Machine-learning estimates, not calculations

We ran estimated r2SCAN+rVV10 on a film of La2Hf2O7(110) on PbSe(110) and found that its W_sep is 0.49 J/m2.